I3ScIn4 (P4/mmm, #123) by ML-DFT-PBEsol => energy of formation -0.41 eV/atom
Ag2BeSiO4 (C2, #5) by ML-DFT-HSE06 => electronic permittivity 3.74
Sc3Ag3SnTe2O6 (P1, #1) by ML-DFT-r2SCAN => hole mass 0.69 m_e
hexagonal AlN(10-10)/tetragonal HfO2(101) interface by ML-r2SCAN+rVV10 with HSE06 band edges => valence offset (film less substrate) 1.48 eV
Ta0.74Si0.26O1.75N0.41 glass by ML-DFT-r2SCAN (remark: a learned potential made the glass) => formation energy -2.50 eV/atom
Ag3NbSe2S2 (Cmm2, #35), substitutional Ti impurity at the Nb site, in the growth that favours it most by ML-r2SCAN with HSE06 band edges (remark: further charges may be stable) => formation energy with Fermi level in mid gap 0.14 eV
trigonal ZrS2(0001)/rhombohedral RbErO2(10-14) interface by ML-r2SCAN+rVV10 with HSE06 band edges (remark: 4f levels left out) => valence offset (film less substrate) -0.54 eV
GaIn3Sb4 (P-43m), In migration by the vacancy mechanism, charge: 3, path: the easiest by ML-HSE06 on a learned potential's paths => migration barrier 1.54 eV